Learned estimates of DFT results for known or invented materials (not simulated directly):

formula  symmetry  case  theory  remark  donor level (0/+) above Ev [eV]
CsLiTiS3  Cmcm  Ga on Ti's site  ML-HSE  further charges may be stable  0.5
CuNdS2  P2_1/c, no. 14  Mg substituting for Cu  ML-r2SCAN with HSE06 band edges  further charges may be stable; 4f levels left out  2.1
C16H16O5S  P-1, no. 2  vanadium substituting for O  ML-HSE  further charges may be stable  1.2
HNdO5S  P2/c, no. 13  O vacancy  ML-r2SCAN with HSE06 band edges  further charges may be stable; 4f levels left out  2.5
V2Te2O9  P21/c  Te on V's site  ML-r2SCAN with HSE06 band edges  further charges may be stable  2.1
Cu2MgSiTe4  I-42m, no. 121  Ho substituting for Cu  ML-HSE  further charges may be stable; 4f levels left out  0.9
Si  Fd-3m  interstitial H  ML-r2SCAN with HSE06 band edges  further charges may be stable  0.8
HfTiO4  I41/a  Nb on Ti's site  ML-HSE  further charges may be stable  3.9
Rb2Se3  Cmc21  Se vacancy  ML-DD-RSH-CAM  further charges may be stable  0.7
Al2O3  Pna21  Ti on Al's site  ML-r2SCAN with HSE06 band edges  further charges may be stable  4.2
LiCa2Si3O8(OH)  P-1  interstitial Si  ML-HSE  further charges may be stable  4.8
MgO6V2  C2/m, no. 12  Cl substituting for O  ML-r2SCAN with HSE06 band edges  further charges may be stable  2.5